According to ML-r2SCAN, YRh<sub>4</sub>Si<sub>2</sub> (yttrium rhodium silicide) in Cmmm has an interband ε2 (5 eV) of 6.90.
According to ML-r2SCAN, Cr<sub>5</sub>Ge (chromium germanide) in Immm has an interband ε2 (5 eV) of 10.9.
According to ML-r2SCAN, BaAg2 in Imma has an interband ε2 (5 eV) of 3.68.
At the ML-r2SCAN level, V<sub>12</sub>RhSi<sub>3</sub> (vanadium rhodium silicide) in Pmmm shows an interband ε2 (5 eV) of 9.7.
According to ML-r2SCAN, Sc6Ru5B in Immm has an interband ε2 (5 eV) of 12.6.
According to ML-r2SCAN, the W-Ti compound W<sub>3</sub>Ti<sub>2</sub> in P4/mmm has an interband ε2 (5 eV) of 18.4.
At the ML-r2SCAN level, the Rh-Cu-Ga compound Rh<sub>2</sub>CuGa in Fm-3m shows an interband ε2 (5 eV) of 5.23.
At the ML-r2SCAN level, Ba<sub>3</sub>Ag<sub>4</sub>B<sub>2</sub> (barium silver boride) in C2/m shows an interband ε2 (5 eV) of 3.59.
At the ML-r2SCAN level, BaGa<sub>2</sub>Ge<sub>4</sub> (barium gallium germanide) in Cmmm shows an interband ε2 (5 eV) of 7.01.
According to ML-r2SCAN, the La-Tm-Ru compound La<sub>2</sub>TmRu<sub>2</sub> in I4/mmm has an interband ε2 (5 eV) of 7.63.
At the ML-r2SCAN level, the Ca-Ag-Au-Sc compound Ca<sub>2</sub>Ag<sub>3</sub>AuSc<sub>4</sub> in P-4m2 shows an interband ε2 (5 eV) of 5.05.
According to ML-r2SCAN, PdPtAgB in R3m has an interband ε2 (5 eV) of 6.38.